Surrogate-model predictions for known or invented materials (not simulated directly)

[ML-r²SCAN on a learned potential's paths] Pt6Zn5 (space group C2/c), Pt migration by the vacancy mechanism, path: the easiest: migration barrier E_m = 1.77 eV